{"formula": "HgCrAsO₆", "sg": "P312", "xc": "ML-r²SCAN+U+rVV10", "mean linear thermal expansion at 300 K [ppm/K]": 8.3}
{"formula": "Mg₀.₅₆₂₅Hg₀.₄₃₇₅S/AlP₀.₇₅As₀.₂₅, strained to Hg₀.₄₃₇₅Mg₀.₅₆₂₅S (110)", "xc": "ML-HSE06 with spin–orbit coupling", "remark": "this method failed a lab check", "electron barrier from the first layer into the second [eV]": 0.53}
{"formula": "amorphous Si47Al25Sr19Ti9 oxynitride with 14% N", "xc": "ML-r2SCAN meta-GGA", "remark": "a learned potential made the glass", "formation energy [eV/atom]": -2.82}
{"formula": "FrNaSnF₆", "sg": "P312", "xc": "ML-r2SCAN meta-GGA", "mean electron mass [m_e]": 0.65}
{"formula": "Al0.625Ga0.375As0.5Sb0.5/Al0.75Ga0.25Sb on InAs(001)", "xc": "ML-HSE06 with spin–orbit coupling", "remark": "this method failed a lab check", "hole barrier from the first layer into the second [eV]": -0.13}
{"formula": "Mg₂ZrTiGe₂O₁₀", "sg": "P-1", "case": "T/K = 300", "xc": "ML-r2SCAN meta-GGA", "isotopically pure lattice thermal conductivity [W/(m K)]": 3.6}
{"formula": "Rb₆HfNb₂Te₁₂Au₃", "sg": "Cm", "xc": "ML-r²SCAN+rVV10", "bulk modulus [GPa]": 17.3}
{"formula": "C₁₂H₁₂CrO₆", "sg": "R3", "xc": "ML-r²SCAN+rVV10", "estimated band gap [eV]": 3.53}
{"formula": "Li3InP2", "sg": "I-42d", "case": "(310) surface", "xc": "ML-RPBE", "adsorption energy of H by RPBE [eV]": 0.04}
{"formula": "SrSiO3", "sg": "Pm-3m", "case": "F on O's site", "xc": "ML-HSE06 hybrid DFT", "remark": "further charges may be stable", "transition level above valence band (+1/0) [eV]": 4.83}
{"formula": "Hf₅Al₂C₂N", "sg": "R-3m", "case": "(11-26) face", "xc": "ML-r2SCAN meta-GGA", "work function [eV]": 3.64}
{"formula": "β-Al0.25In0.5Ga1.25O3/β-Al0.75In0.5Ga0.75O3 on β-Ga2O3(010)", "xc": "an ML model of a dielectric-dependent hybrid with spin–orbit coupling", "remark": "this method failed a lab check", "hole barrier from the first layer into the second [eV]": 0.10}